Within ML-HSE06 hybrid DFT, Ge on P's site in B4AsP3 in P3m1 (remark: further charges may be stable) is found to have a transition level above valence band (0/-1) of 0.1 eV. Within ML-DD-RSH-CAM, Si on N's site in ZnGaON in Pca21 (remark: further charges may be stable) is found to have a transition level above valence band (0/-1) of 2.7 eV.